Compound & Symmetry & Case & Functional & Remark & Result \\
\hline
Ag9SbTe3Se10(100) surface & P-1 & - & ML-BEEF-vdW, on RPBE's structures & - & adsorption energy of S by BEEF-vdW 0.36 eV \\
Ba4CuSn4Pd3S16 & Cmce & at 300 K & ML-r²SCAN & - & isotopically pure lattice thermal conductivity 1.12 W/(m K) \\
88ZnO–12SiO2 glass (mol%) & - & - & ML-r²SCAN+rVV10 & a learned potential made the glass & formation energy -1.79 eV/atom \\
SnPd6Pt2 & P42/mnm & - & ML-r²SCAN & - & plasma frequency 4.19 eV \\
SrNbCu3 & Pm-3m & v_Sr× center, Sr-rich & ML-r²SCAN & - & defect formation energy 2.14 eV \\
LiLaSe2 & R-3m & - & ML-HSE06 with spin-orbit coupling where it matters, averaged at 300 K, over all directions & - & mean hole mass in HSE06 1.05 mₑ \\
amorphous Fe83Si17 oxide & - & - & ML-r²SCAN+rVV10 & a learned potential made the glass & Young's modulus 90 GPa \\
P63mc BeO(11-20) on Fm-3m HfO2(110) & - & - & ML-r²SCAN+rVV10 with HSE06 band edges & - & valence offset (film less substrate) -0.70 eV \\
Rb3RhF7 & Cm & - & ML-PBEsol+U & - & static permittivity 6.27 \\
interface of Ba0.5Pb0.5Hf0.25Ti0.75O3 with SrxPb1−xSnO3 (x = 0.5), (001) orientation, at the in-plane lattice constant of Sr0.5Pb0.5Hf0.5Sn0.5O3 & - & - & an ML model of a dielectric-dependent hybrid + SOC & this method failed a lab check & electron barrier from the first layer into the second 0.25 eV \\
monolayer α-In2Se3 (octahedral In down) on 1T-TaSe2 & - & - & ML-r²SCAN+rVV10 & - & unrelaxed work of separation 0.26 J/m² \\
Y23TiZr8N32 & P1 & - & ML-HSE & - & estimated band gap 0.00 eV \\
YbInBi & P63mc & v_Bi× center, Bi-rich & ML-r²SCAN & - & defect formation energy 1.84 eV \\
interface of ZnSe with In0.4375Al0.5625As0.625P0.375, (001) orientation, at the in-plane lattice constant of InP0.1875Sb0.8125 & - & - & ML-HSE06 + SOC & this method failed a lab check & hole barrier from the first layer into the second -0.30 eV \\
amorphous In92La8 oxide & - & - & ML-r²SCAN & a learned potential made the glass & static dielectric constant 16.7 \\
Cs2NaLaHF5 & P3m1 & (11-20) surface & ML-r²SCAN & - & ionization energy 4.99 eV \\
LuTmO3 & C2/c & - & ML-HSE & - & energy of formation -3.69 eV/atom \\
59.4MgO–14.3Al2O3–26.3SiO2 glass (mol%) & - & - & ML-r²SCAN & a learned potential made the glass & formation energy -2.96 eV/atom \\
Y2O3 & Ia-3 & Zr_Y center & ML-HSE & further charges may be stable & transition level above valence band (0/-1) 5.34 eV \\
Mg7Fe2O9(111) surface & C2 & - & ML-r²SCAN & - & surface energy 1.20 J/m2 \\
interface of Si with Si1−xGex (x = 0.0625), (001) orientation, at the in-plane lattice constant of Ge0.9Sn0.1 & - & - & ML-HSE06 + SOC & this method failed a lab check & hole barrier from the first layer into the second -0.04 eV \\
tetragonal VNi3(001)/tetragonal PrOBr(001) contact & - & - & ML-r²SCAN+rVV10 with HSE06 band edges & this method failed a lab check; 4f levels left out & electron barrier 1.47 eV \\
ZrTa2Te & P4/nmm & - & ML-PBEsol + SOC & - & phonon-limited resistivity at 300 K 65 μΩ cm \\
monoclinic CuAl(001)/rhombohedral RbSmS2(10-14) contact & - & - & ML-r²SCAN+rVV10 with HSE06 band edges & this method failed a lab check; 4f levels left out & electron barrier 0.73 eV \\